Machine-learning estimates, not calculations

cubic Y2O3 in Ia-3, As on Y's site next to Si on Y's site
functional: estimated HSE06
remark: shallow levels aren't counted
(+1/-1) level measured from the valence band maximum: 3.99 eV

ZrSiO4 in I41/amd, nearest-neighbour pair of the Ca_Zr substitutional defect and the Fe_Si substitutional defect
functional: estimated HSE06
binding energy (positive if they attract) (Ca_Zr(-2) + Fe_Si(-1) → Ca_Zr–Fe_Si(-3)): -0.59 eV